Output of a DFT surrogate for real and hypothetical materials:

Task: estimate the ML model of a learned potential result for amorphous Si38Ta29La28Ti5 oxynitride with 23% N.
Answer: mass density (ρ) 5.53 g/cc

Task: estimate the ML model of a learned potential result for a-Mg–Ge–Te–Se (33 at.% Mg, 9 at.% Ge, 24 at.% Te and 34 at.% Se).
Answer: mass density (ρ) 4.17 g/cc

Q: What does an ML model of a learned potential give for amorphous Ge8Si5Se87?
A: The mass density (ρ) is 3.88 g/cc.

Q: What does an ML model of a learned potential give for a-AlSiScOx (Al:Si:Sc = 48:44:8)?
A: The mass density (ρ) is 2.59 g/cc.

Q: What does an ML model of a learned potential give for a-As–Se (53 at.% As and 47 at.% Se)?
A: The mass density (ρ) is 4.28 g/cc.

Task: estimate the ML model of a learned potential result for amorphous Al80Sr20 oxide.
Answer: mass density (ρ) 3.25 g/cc

Task: estimate the ML model of a learned potential result for amorphous Si62Mg27Ti11 oxide.
Answer: mass density (ρ) 2.50 g/cc

Q: What does an ML model of a learned potential give for amorphous Si44Mg28Ta28 oxide?
A: The mass density (ρ) is 4.17 g/cc.

Q: What does an ML model of a learned potential give for a-Ga–Sb–Te–Se (18 at.% Ga, 21 at.% Sb, 57 at.% Te and 4 at.% Se)?
A: The mass density (ρ) is 5.60 g/cc.

Task: estimate the ML model of a learned potential result for a-Si-Al-Sc-O-N (cation ratio Si:Al:Sc = 58:29:13, N/(N+O) = 0.24).
Answer: mass density (ρ) 2.77 g/cc

Task: estimate the ML model of a learned potential result for a-Si–Sb–Te–Se (13 at.% Si, 5 at.% Sb, 59 at.% Te and 23 at.% Se).
Answer: mass density (ρ) 4.87 g/cc

Task: estimate the ML model of a learned potential result for amorphous Al12Se88.
Answer: mass density (ρ) 3.95 g/cc

Task: estimate the ML model of a learned potential result for a-Al-Te-La-O-N (cation ratio Al:Te:La = 53:36:11, N/(N+O) = 0.11).
Answer: mass density (ρ) 4.26 g/cc

Task: estimate the ML model of a learned potential result for a-Si–As–Te–Se (11 at.% Si, 20 at.% As, 5 at.% Te and 64 at.% Se).
Answer: mass density (ρ) 3.92 g/cc

Q: What does an ML model of a learned potential give for a-Si–As–Se (9 at.% Si, 7 at.% As and 84 at.% Se)?
A: The mass density (ρ) is 3.84 g/cc.

Task: estimate the ML model of a learned potential result for a-Ga–Ge–S (21 at.% Ga, 18 at.% Ge and 61 at.% S).
Answer: mass density (ρ) 3.13 g/cc